Values estimated by a neural network for possibly hypothetical materials (not first-principles results):

Compound, Theory, Result
Ar (100) (Fm3̄m)/ScAlN₂ (010) (Pmc2₁) [wurtzite (10-10)] stack, ML-r2SCAN+rVV10 with HSE06 band edges, VBO (Ar − ScAlN₂) -6.53 eV
amorphous Si₇As₂₅Te₁₅S₅₃ (at.%), an ML model of a learned potential, density 3.21 g/cm³